Learned estimates of DFT results for known or invented materials:

Q: What does ML-r²SCAN+rVV10 give for NH2TeF5 (P21)?
A: The average electron effective mass is 0.91 m0.

Q: What does ML-r²SCAN give for Ba₇CdSn₁₂O₃₂ (Cm, monoclinic)?
A: The average electron effective mass is 0.36 m0.

Task: estimate the ML-r²SCAN result for YAlN₂ (Pmc2₁, orthorhombic).
Answer: average electron effective mass 0.50 m0

Q: What does ML-r²SCAN+rVV10 give for Al₂Si₂O₇ (C2/c, monoclinic)?
A: The average electron effective mass is 0.45 m0.

Task: estimate the ML-r²SCAN+rVV10 result for C₁₃H₁₀Cl₂O₃S (P1̄, triclinic).
Answer: average electron effective mass 7.5 m0

Q: What does ML-r²SCAN+U give for CsSrCrF₆ (Imma, orthorhombic)?
A: The average electron effective mass is 2.33 m0.

Q: What does ML-r²SCAN, without spin-orbit coupling, over all directions give for Li₃Cu₂Al₅S₁₀ (I4̄2d, tetragonal)?
A: The average electron effective mass is 0.44 m0.

Task: estimate the ML-r²SCAN result for Bi₆CaO₄(PO₄)₄ (P1̄, triclinic).
Answer: average electron effective mass 1.69 m0

Q: What does ML-r²SCAN give for K₂Al₂BiIO₉ (P1̄, triclinic)?
A: The average electron effective mass is 1.26 m0.

Q: What does ML-r²SCAN give for SrScRhS4 (P-1)?
A: The average electron effective mass is 0.96 m0.

Q: What does ML-r²SCAN, over all directions give for Ba₂ZrSe₂S₂ (Pnma, orthorhombic)?
A: The average electron effective mass is 0.61 m0.

Q: What does ML-r²SCAN+rVV10 give for ArMg₂As₂Pb (P3̄m1, trigonal)?
A: The average electron effective mass is 0.28 m0.

Q: What does ML-r²SCAN give for Li₂IrCuH₆ (P4₁22, tetragonal)?
A: The average electron effective mass is 0.62 m0.

Task: estimate the ML-r²SCAN+rVV10 result for C₁₂H₁₄CaBr₂O₈ (R3c, rhombohedral).
Answer: average electron effective mass 7.6 m0

Task: estimate the ML-r²SCAN result for Sr₅O(PO₄)₃ (P6₃/m, hexagonal).
Answer: average electron effective mass 12.9 m0

Q: What does ML-r²SCAN give for ZnIn₂TeS₃ (P1, triclinic)?
A: The average electron effective mass is 0.196 m0.

Q: What does ML-r²SCAN+U give for K₂ZnZr₂F₁₂·6H₂O (P2₁/c, monoclinic)?
A: The average electron effective mass is 24.1 m0.

Task: estimate the ML-r²SCAN result for KNbF6 (P42/mcm).
Answer: average electron effective mass 27.5 m0

Q: What does ML-r²SCAN give for Ag2WO4 (Pnnm)?
A: The average electron effective mass is 0.92 m0.

Q: What does ML-r²SCAN+U give for La₂U₂O₇ (Fd3̄m, cubic)?
A: The average electron effective mass is 2.13 m0.

Q: What does ML-r²SCAN give for Lu₂HfO₄Se (P2₁, monoclinic)?
A: The average electron effective mass is 1.14 m0.

Q: What does ML-r²SCAN+rVV10 give for Cs₃ZnI₅ (Pnma, orthorhombic)?
A: The average electron effective mass is 0.55 m0.

Q: What does ML-r²SCAN give for Zn₈Al₁₅MoO₃₂ (R3̄m, rhombohedral)?
A: The average electron effective mass is 0.40 m0.

Task: estimate the ML-r²SCAN+U result for Na₂Sr₄Mn₂V₆NiO₂₃ (P1̄, triclinic).
Answer: average electron effective mass 12.4 m0